## amorphous Hf₀.₉₇Si₀.₀₃O₁.₇₉₇N₀.₁₃₅
ML-r2SCAN with HSE06's shift results
remark: a learned potential made the glass; this method failed a lab check
predicted Tauc optical gap: 4.57 eV

## monolayer GaTe on Pb(100)
ML-r2SCAN+rVV10 results
unrelaxed work of adhesion: 0.28 J m-2